Estimates for ideal, clean interfaces

estimated r2SCAN+rVV10 run on WC-type ZrTe(101̄0)/tetragonal WO₃(001) interface (remark: this method failed a lab check: work of separation) finished: interface separation energy = 0.71 J/m²
estimated r2SCAN+rVV10 run on cubic ScPt₃(111)/hexagonal Al₅C₃N(0001) interface (remark: this method failed a lab check: work of separation) finished: interface separation energy = 1.98 J/m²
estimated r2SCAN+rVV10 run on P4/mmm BaNb4O6(100) on Fm-3m LiF(100) (remark: this method failed a lab check: work of separation) finished: interface separation energy = 0.84 J/m²
estimated r2SCAN+rVV10 run on cubic Co₂MnSi(111)/cubic Na₂S(111) interface (remark: this method failed a lab check: work of separation) finished: interface separation energy = 0.85 J/m²
estimated r2SCAN+rVV10 run on tetragonal CoPt(001)/tetragonal HfSiS(001) interface finished: interface separation energy = 2.09 J/m²
estimated r2SCAN+rVV10 run on orthorhombic CaH₂(001)/trigonal Cs₂PtC₂(101̄0) interface finished: interface separation energy = 0.55 J/m²
estimated r2SCAN+rVV10 run on tetragonal Dy₂O₂Te(102)/orthorhombic MoO₃(100) interface finished: interface separation energy = 0.91 J/m²
estimated r2SCAN+rVV10 run on monoclinic Ba₂ZnO₃(001)/B1 MgO(100) interface finished: interface separation energy = 0.83 J/m²
estimated r2SCAN+rVV10 run on hexagonal Ru(0001)/cubic RuSi(110) interface (remark: this method failed a lab check: work of separation) finished: interface separation energy = 4.47 J/m²
estimated r2SCAN+rVV10 run on cubic SiC₂N₄(110)/cubic PbTe(100) interface finished: interface separation energy = 0.22 J/m²
estimated r2SCAN+rVV10 run on Ni₂Si(210) covered by Tl(0001) (remark: this method has passed no lab check, and failed one on pairs that react) finished: work of interfacial separation per unit area = 1.64 J/m²
estimated r2SCAN+rVV10 run on face-centered cubic Au(100)/cubic BaMoO₃(111) interface finished: interface separation energy = 2.79 J/m²